Estimated by a model fitted to DFT

formula	space group	case	theory	remark	result
4H-SiC	P6$_3$mc	interstitial Ni diffusion, 1+ charge state	ML-DFT-HSE06	-	migration barrier 1.75 eV
monoclinic HfO$_2$	P2$_1$/c	Re–Si defect pair (Re$_\text{Hf}$–Si$_\text{Hf}$)	surrogate DFT-HSE06	shallow levels aren't counted	(+2/+1) double donor level above the valence band 2.89 eV
θ-Al$_2$O$_3$	C2/m	C–Sb defect pair (C$_\text{Al}$–Sb$_\text{Al}$)	ML-DFT-HSE06	-	binding energy for C$_\text{Al}^{-2}$ + Sb$_\text{Al}^{-1}$ → (C$_\text{Al}$–Sb$_\text{Al}$)$^{-3}$ (positive if bound) 1.65 eV
AlN	-	Ca–Sc defect pair (Ca$_\text{Al}$–Sc$_\text{Al}$)	surrogate DFT-HSE06	-	binding energy for neutral defects (positive if bound) 0.01 eV